* Cr3Ta2C2 [#139]: ML-r²SCAN estimated band-gap energy 0.00 eV
* Zr8O3N9 [R-3]: ML-r²SCAN estimated band-gap energy 0.00 eV
* Ru3Ir3Cd26V6Na2 [#38]: ML-r²SCAN estimated band-gap energy 0.00 eV
* MnBa5Br5 [#12]: ML-r²SCAN+rVV10 estimated band-gap energy 0.00 eV
* Mo2Cu2H3 [P-3m1]: ML-r²SCAN estimated band-gap energy 0.00 eV
* Sn3GeS8 [P-4]: ML-r²SCAN+rVV10 estimated band-gap energy 2.17 eV
* Ti4CN [R-3m]: ML-r²SCAN estimated band-gap energy 0.00 eV
* SrPO3 [#14]: ML-r²SCAN estimated band-gap energy 5.79 eV